Properties predicted by machine learning

Task: estimate the ML-DD-RSH-CAM result for the O vacancy in WCaO4 (P2_1/c) (remark: further charges may be stable).
Answer: ε(0/+1) − Ev 4.91 eV

Task: estimate the ML-r2SCAN+rVV10 result for amorphous Si–Na–B–O–N (28.8 at.% Si, 6.4 at.% Na, 2.2 at.% B, 59.5 at.% O and 3.1 at.% N) (remark: a learned potential made the glass).
Answer: formation energy per atom -2.76 eV atom⁻¹

Q: What does ML-r2SCAN with HSE06's shift give for amorphous 50.4La2O3-36.1TiO2-13.5GeO2 (mol%) (remark: a learned potential made the glass; this method failed a lab check)?
A: The predicted optical band gap Eg from the Tauc plot is 4.75 eV.

Q: What does ML-DFT-HSE06 give for ZnNb2Na3F13 (I-42d)?
A: The optical permittivity ε_opt is 2.13.